# Properties predicted by machine learning for known or invented materials

* Mn4CrO8 (C2/m): ML-r2SCAN+U bulk modulus B0 107 GPa
* Mg14CrBi (Amm2): ML-DFT-r2SCAN bulk modulus B0 41.0 GPa
* CuCdPdTe3 (Cm): ML-DFT-r2SCAN bulk modulus B0 55 GPa
* potassium lithium tantalum oxide K2LiTa3O9 (Pbam): ML-DFT-r2SCAN bulk modulus B0 154 GPa
* NaRhIrP (Cmcm): ML-DFT-PBEsol bulk modulus B0 133 GPa
* Cd2GeCN4 (C2/m): ML-r2SCAN+rVV10 bulk modulus B0 108 GPa
* Sr8La7ZrZn8In8 (C2): ML-DFT-r2SCAN bulk modulus B0 39.0 GPa
* ordered Ga0.3Al0.7 (Im-3m): ML-DFT-r2SCAN bulk modulus B0 76 GPa